Surrogate-model predictions

{"compound": "cubic La (111)/C15 HfMo2 (111)", "method": "surrogate r2SCAN+rVV10", "interfacial work of separation [J/m^2]": 3.4}
{"compound": "R-3c AlF3(10-14) on Aea2 Si2CN4(100)", "method": "surrogate r2SCAN+rVV10", "interfacial work of separation [J/m^2]": 1.2}